| compound | space group | method | remark | result |
|---|---|---|---|---|
| In0.5Al0.1875Ga0.3125P/In0.6875Ga0.3125As0.5P0.5 heterojunction on GaAs0.6875Sb0.3125(001) | - | ML-HSE06 + SOC | this method failed a lab check | valence band discontinuity ΔEv (positive if higher in the first layer) -0.29 eV |
| CsK2Ni3I9 | P42/mnm, #136 | ML-r²SCAN+U+rVV10 | - | hole mass 1.95 mₑ |